Machine-learning estimates, not calculations

| Crystal | Theory | Remark | Work of separation [J/m²] |
|---|---|---|---|
| cubic Ca4Al6O13(100) on top of rhombohedral Ba2BiSbO6(01-12) | surrogate r2SCAN+rVV10 | - | 1.12 |
| CuZn(110) on WO3(010) (monoclinic tungsten trioxide structure) | surrogate r2SCAN+rVV10 | this method failed a lab check: a work of adhesion's change between two substrates | 0.84 |
| orthorhombic IrSi(011) on top of cubic BaO(100) | surrogate r2SCAN+rVV10 | this method failed a lab check: work of separation | 1.37 |
| trigonal Ge2As2Te5(0001) on top of trigonal Nd2O2S(0001) | surrogate r2SCAN+rVV10 | - | 0.48 |
| Pmmn Cu3Ge(100) on Cmmm CdUO4(010) | surrogate r2SCAN+rVV10 | this method failed a lab check: work of separation | 0.89 |
| P42/mnm IrO2(100) on P63/mmc Nb2GaC(10-10) | surrogate r2SCAN+rVV10 | - | 3.16 |
| orthorhombic Ag2BaSnSe4(001) on top of tetragonal Bi2O2Te(101) | surrogate r2SCAN+rVV10 | - | 0.39 |
| tetragonal WSi2(101) on top of cubic Be2C(111) | surrogate r2SCAN+rVV10 | this method failed a lab check: work of separation | 1.22 |
| orthorhombic ScSi(001) on top of orthorhombic Li3PO4(100) | surrogate r2SCAN+rVV10 | this method failed a lab check: work of separation | 1.06 |
| orthorhombic RuB2(100) on top of trigonal Mg3Sb2(0001) | surrogate r2SCAN+rVV10 | this method failed a lab check: work of separation | 1.93 |
| cubic ThRh3(111) on top of rhombohedral BaTiO3(11-20) | surrogate r2SCAN+rVV10 | this method failed a lab check: work of separation | 1.46 |
| tetragonal Hf2Ge(101) on top of trigonal Ni2In3(01-11) | surrogate r2SCAN+rVV10 | - | 2.54 |
| Fd-3m ZrW2(110) on Pnma CaSnO3(100) | surrogate r2SCAN+rVV10 | this method failed a lab check: work of separation | 3.68 |
| cubic ScSb(100) on top of hexagonal MoP(10-10) | surrogate r2SCAN+rVV10 | - | 1.2 |
| R-3m Bi(01-12) on Pm-3m CoAl(110) | surrogate r2SCAN+rVV10 | - | 1.9 |
| orthorhombic VB(010) on top of tetragonal Zr2Si(001) | surrogate r2SCAN+rVV10 | - | 4.89 |